Output of a DFT surrogate

[an ML model of a dielectric-dependent hybrid with spin–orbit coupling] Na0.5K0.5TaO3/KTaO3 interface (substrate: CaTiO3(001)) (remark: this method failed a lab check): CBM of KTaO3 relative to K0.5Na0.5TaO3 = -0.21 eV
[an ML model of a dielectric-dependent hybrid with spin–orbit coupling] SrTi0.5Sn0.5O3/LaScO3 interface (substrate: PrScO3(001)) (remark: this method failed a lab check): CBM of LaScO3 relative to SrSn0.5Ti0.5O3 = 1.38 eV
[an ML model of a dielectric-dependent hybrid with spin–orbit coupling] NaTaO3/NaNbO3 interface (substrate: Ba0.5Pb0.5TiO3(001)) (remark: this method failed a lab check): CBM of NaNbO3 relative to NaTaO3 = -0.75 eV
[an ML model of a dielectric-dependent hybrid with spin–orbit coupling] SrTiO3/K0.5Na0.5Ta0.75Nb0.25O3 on SrTiO3(001) (remark: this method failed a lab check): CBM of K0.5Na0.5Ta0.75Nb0.25O3 relative to SrTiO3 = -0.16 eV